Estimated by a model fitted to DFT

surrogate r2SCAN+rVV10 run on W(100) (Pm-3n) grown on monoclinic Hf2Te(100) finished: ideal work of separation = 3.1 J/m2
surrogate r2SCAN+rVV10 run on Fm-3m ScS(100) on Pm-3m FeNi3(100) finished: ideal work of separation = 2.5 J/m2
surrogate r2SCAN+rVV10 run on cubic NbRh3(100) grown on cubic NdSe(100) finished: ideal work of separation = 2.8 J/m2
surrogate r2SCAN+rVV10 run on cubic ZrC(100) grown on tetragonal NbAs(001) finished: ideal work of separation = 5.3 J/m2
surrogate r2SCAN+rVV10 run on tetragonal Pa(110) grown on tetragonal MgF2(101) (remark: this method failed a lab check: work of separation) finished: ideal work of separation = 1.2 J/m2
surrogate r2SCAN+rVV10 run on tetragonal RuO2(100) grown on cubic LuS(100) finished: ideal work of separation = 3.5 J/m2
surrogate r2SCAN+rVV10 run on hexagonal Tc(0001) grown on cubic HoTe(100) finished: ideal work of separation = 2.3 J/m2
surrogate r2SCAN+rVV10 run on P21/c Co2Al9(101) on Immm Na2PtO2(011) (remark: this method failed a lab check: work of separation) finished: ideal work of separation = 1.2 J/m2
surrogate r2SCAN+rVV10 run on hexagonal Zn(0001) grown on cubic LaRu2(110) finished: ideal work of separation = 2.7 J/m2
surrogate r2SCAN+rVV10 run on I4/mcm Mo5Si3(100) on P63/mmc Ru(10-11) finished: ideal work of separation = 5.1 J/m2
surrogate r2SCAN+rVV10 run on orthorhombic TaB(010) grown on cubic LaCd(110) finished: ideal work of separation = 3.4 J/m2
surrogate r2SCAN+rVV10 run on cubic LuIr2(111) grown on cubic ScB12(111) finished: ideal work of separation = 6 J/m2
surrogate r2SCAN+rVV10 run on hexagonal Pt2Si3(0001) grown on cubic TbN(100) (remark: this method failed a lab check: work of separation) finished: ideal work of separation = 2.2 J/m2
surrogate r2SCAN+rVV10 run on cubic Pd(100) grown on rhombohedral CdCN2(01-12) (remark: this method failed a lab check: work of separation) finished: ideal work of separation = 1.3 J/m2
surrogate r2SCAN+rVV10 run on monoclinic Cu6Sn5(100) grown on tetragonal In(110) finished: ideal work of separation = 1.3 J/m2
surrogate r2SCAN+rVV10 run on I4/mmm SrO2(001) on P-3m1 Li2CeP2(0001) finished: ideal work of separation = 0.7 J/m2